Estimates, from a fitted model

For each compound: ML-estimated lattice thermal conductivity [W/(m K)]; ML-estimated bulk modulus [gigapascals]
YbAgS is 2.0, 66
Nd0.8245Sm0.0255Fe4Sb12 is 1.2, 90
Nb0.32Si0.48CoSb is 4.4, 140
Ti4.42Pd4.58P4 is 5.2, 170
Ti3Ge2Se5S3 is 1.5, 42
TbTiSb is 5.8, 79
In0.79Fe0.21Sb (space group F-43m, no. 216) is 2.6, 52
LuCr4Rh8 is 6.1, 200